Surrogate-model predictions for known or invented materials.

Compound; Symmetry; System; Functional; Remark; Result
orthorhombic IrAu₂O₃; Pmn2₁; -; ML-r2SCAN; -; energy of formation -0.4 eV per atom
a-Al₂Mg₂O₅ on an InAs substrate; -; -; ML-r²SCAN with hybrid band edges; "a learned potential made the glass; this method failed a lab check"; electron barrier 3.3 eV
amorphous SiO2/HfO2 with an oxide layer of 75% Sn and 25% Zr; -; -; ML-r2SCAN; "a learned potential made the glass; this method failed a lab check; the HfO2 is largely crystalline"; threshold shift -0.06 V
V₃Pd/GaAs(001) Schottky contact; -; -; ML-r²SCAN with HSE06 band edges; this method failed a lab check; electron barrier 0.7 eV
cubic Co₂LiGe; Fm3̄m; single Ge ↔ Co site swap, charge: 0; ML-r2SCAN; -; energy to exchange two nearby atoms 2.0 eV
rhombohedral In₂Ni₉Zr; R3̄m; (101̄1) slab; ML-RPBE; -; work function 4.1 eV
In₀.₅Al₀.₅As₀.₁₂₅P₀.₈₇₅–In₀.₀₆₂₅Al₀.₉₃₇₅As heterointerface on In₀.₃₇₅Al₀.₆₂₅As(110); -; -; ML-HSE06 + spin-orbit coupling; this method failed a lab check; electron barrier from the first layer into the second 0.1 eV
GdB6 on F-terminated diamond(111); -; -; ML-r²SCAN with HSE06 band edges; "this method failed a lab check; 4f levels left out"; electron barrier 0.5 eV